# Predictions of a model fitted to DFT for known or invented materials (not simulated directly)

At the ML-r²SCAN+rVV10 level, amorphous Si10S39Se51 (remark: a learned potential made the glass) shows a formation energy of -0.07 eV/atom.
At the ML-r²SCAN on a learned potential's paths level, B vacancy hopping in NbB₂ (P6/mmm) (path: the easiest) shows a migration barrier of 1.42 eV.
According to ML-HSE06 + spin-orbit coupling, the InAs/GaAs₀.₅Sb₀.₅ interface on In₀.₄₃₇₅Ga₀.₅₆₂₅As(001) (remark: this method failed a lab check) has a hole barrier from the first layer into the second of -0.22 eV.
According to ML-HSE, Ba₂HCl₂F (P2/c) has an estimated band gap of 5.26 eV.
According to ML-r²SCAN, V at infinite dilution in Nb (Im3̄m) has a heat of solution from its element of 0.25 eV.
At the ML-r²SCAN with HSE06 band edges level, F_{O} in Ag₂InGaO₄ (P2/m) (in the growth regime where the defect forms most readily) (remark: further charges may be stable) shows a formation energy with Fermi level in mid gap of 0.47 eV.
According to ML-r²SCAN+rVV10, amorphous Ge55As24Se21 (remark: a learned potential made the glass) has a density of 4.99 g/cm³.
According to ML-HSE, Na₂ZnGeO₄ (Pc) has an electronic permittivity of 2.71.
According to ML-r²SCAN, Pt₄Zn₃Ga(113) (P4/mmm) has a surface energy of 1.48 J/m².
According to ML-RPBE, Pd₃Al(310) (Pm3̄m) has an adsorption energy of COOH by RPBE of -0.66 eV.
According to ML-r²SCAN+rVV10, amorphous Co48Si27Al25 oxide (remark: a learned potential made the glass) has a formation energy of -2.52 eV/atom.
According to ML-r²SCAN, Ti₇VFe₃Mo₆ (P4/mmm) has a formation energy of -0.09 eV per atom.